Estimates for ideal, clean interfaces

{"compound": "P63/m Ti3Se4(10-10) on I4/mmm In(110)", "method": "ML-predicted r2SCAN+rVV10", "work per unit area to separate the interface into two free surfaces [J m-2]": 1.12}
{"compound": "film of LaNi2(110) on InGaSb2(112) [zincblende (110)]", "method": "ML-predicted r2SCAN+rVV10", "remark": "this method failed a lab check: work of separation", "work per unit area to separate the interface into two free surfaces [J m-2]": 2.27}